Neural-network predictions

ML-r2SCAN shifted to the HSE06 gap run on ZrBi2CaS6 (Fdd2, orthorhombic) finished: theoretical maximum power conversion efficiency of a 0.5 μm thick solar cell from direct absorption = 16.0 %
ML-r²SCAN run on Y4MnSn8 (Pmm2) finished: visible light transmittance of a 10 nm film = 23.4 %
ML-r²SCAN run on Bi2TiHf2 (Cmc21, orthorhombic) finished: Im ε_inter at ħω = 3 eV = 16.1
ML-r²SCAN run on Sr3BP3 (P4/mmm, tetragonal) finished: average ħω_LO = 31.5 meV
ML-r²SCAN run on Au3Pt4Ru2Y2La4 (Cmcm, orthorhombic) finished: density = 11.3 g/cm^3
ML-r2SCAN with HSE06 band edges run on C7H9CuMo3N5O10 (P21/m), interstitial O, in the growth that favours it most (remark: further charges may be stable) finished: ΔE_f(q = -1) with the Fermi energy at the VBM = 4.55 eV
ML-r2SCAN+rVV10 run on AuFrCsCl (R3m, rhombohedral) finished: in-plane (ab) electron effective mass = 0.51 m_0
ML-r²SCAN run on Zn2Cr (P4/mmm, tetragonal) finished: volume-normalized absorption cross section of a small nanosphere in water (400–700 nm) = 10.1 μm²/μm³